Machine-learning estimates, not calculations

With surrogate HSE06, we obtain for Al on Si's site next to As on O's site in α-quartz SiO2 a complex binding energy for total charge +1 of 3.07 eV.
With ML-predicted HSE06, we obtain for a complex of arsenic substituting for nitrogen and an oxygen interstitial in wurtzite GaN (remark: shallow levels aren't counted) a +3/+2 charge-state transition energy above the VBM of 0.1 eV.
Calculations on one Y atom in place of a host Zn atom next to substitutional Cl on the Se site in zinc-blende ZnSe with ML-estimated HSE06 yield a binding energy for Cl_Se(+1) + Y_Zn(+1) → Cl_Se–Y_Zn(+2) of -0.28 eV.
Calculations on a complex of substitutional Pd on the Si sublattice and a Cu atom at an interstitial site in c-Si with ML-HSE06 (remark: shallow levels aren't counted) yield a transition level above valence band (0/-1) of 0.85 eV.
With surrogate HSE06, we obtain for a vacancy left by a missing Hf atom paired with a single W atom replacing Hf at nearest-neighbour distance in polar orthorhombic HfO2 (remark: shallow levels aren't counted) a (-2/-3) level measured from the valence band maximum of 3.92 eV.
Calculations on the -2 state of the interstitial O atom in zinc-blende InP with estimated r2SCAN yield an energy barrier for diffusion (excluding formation) of 1.78 eV.
With estimated HSE06, we obtain for Mo occupying one Ga site with a single F atom replacing O as its nearest neighbour in monoclinic Ga2O3 (remark: shallow levels aren't counted) a transition level below conduction band (+3/+2) of 2.56 eV.
Calculations on the first-neighbour pair formed by a single Se atom replacing O and a single Ge atom replacing Sn in rutile SnO2 with ML-estimated HSE06 yield a binding energy for all-neutral constituents of 0.31 eV.
With surrogate HSE06, we obtain for the 1NN complex of substitutional C on the As site with K at a site normally held by Ga in CuAu-type InGaAs2 (an ordered alloy) a binding energy in the neutral charge state of 0.86 eV.
With estimated HSE06, we obtain for interstitial vanadium diffusion in ZrO2 (zirconium oxide) (P21/c, #14) (monoclinic, charge state +2) a migration barrier of 2.65 eV.
With ML-predicted HSE06, we obtain for the nearest-neighbour pair of substitutional Ba on the Ti site and Cr at an interstitial site in rutile TiO2 (P42/mnm) an energy released by the reaction Ba_Ti(-2) + Cr_i(+2) → Ba_Ti–Cr_i(0) of 0.41 eV.
Calculations on W substituting for Hf beside substitutional As on the O sublattice in HfZrO4 (Pc) (an ordered alloy) with surrogate HSE06 (remark: shallow levels aren't counted) yield a thermodynamic charge transition level (-2/-3) from the valence band of 4.99 eV.
Calculations on Li on W's site next to Sb on W's site in 2H-WSe2 with surrogate HSE06 yield a fixed-charge binding energy for Li_W(+1) + Sb_W(-1) → Li_W–Sb_W(0) of 0.81 eV.
With surrogate HSE06, we obtain for the interstitial Se atom in the +6 charge state in Al2O3 (corundum) a migration barrier of 4.34 eV.
Calculations on the B_Si substitutional defect as a nearest neighbour of substitutional Zn on the Si site in β-Si3N4 with ML-HSE06 (remark: shallow levels aren't counted) yield a location of ε(-1/-2) above the valence band edge of 1.53 eV.
Calculations on Ca at a Si site paired with a vacancy on the Ge site in zinc-blende SiGe (an ordered alloy) with estimated HSE06 yield a defect-pair binding energy for Ca_Si(-1) + v_Ge(0) → Ca_Si–v_Ge(-1) of 2.4 eV.
With ML-HSE06, we obtain for a complex of a nickel atom at an interstitial site and an extra, interstitial oxygen atom in wurtzite AlN (P63mc) a charge-neutral pair binding energy of 1.26 eV.
Calculations on Cl on O's site next to Li on Y's site in cubic Y2O3 (Ia-3) with ML-HSE06 (remark: shallow levels aren't counted) yield a transition level above valence band (+1/-1) of 1.28 eV.
Calculations on the first-neighbour pair formed by Ag occupying one Sc site and Br occupying one O site in bixbyite Sc2O3 with ML-estimated HSE06 (remark: shallow levels aren't counted) yield a transition level above valence band (0/-1) of 1.74 eV.
Calculations on a Cu_i interstitial beside substitutional iodine on the carbon sublattice in diamond (C) with estimated HSE06 (remark: shallow levels aren't counted) yield a ε(+3/+2) above the valence band maximum of 0.28 eV.
With ML-predicted r2SCAN, we obtain for vacancy-mediated Hf diffusion in TiN (Fm-3m) (rock-salt, on N's site, paired with a vacancy of N) a hopping barrier for long-range diffusion of 3.96 eV.
With surrogate HSE06, we obtain for B substituting for In adjacent to Si on the In sublattice in bixbyite In2O3 (remark: shallow levels aren't counted) a ε(+2/+1) referenced to the valence band edge of 0.76 eV.
With ML-HSE06, we obtain for Zr on La's site next to interstitial Mn in hexagonal La2O3 a pair binding energy at total charge +2 of 0.51 eV.
Calculations on P on Ge's site next to Te on O's site in rutile GeO2 with ML-estimated HSE06 yield a E_B (neutral) of 0.45 eV.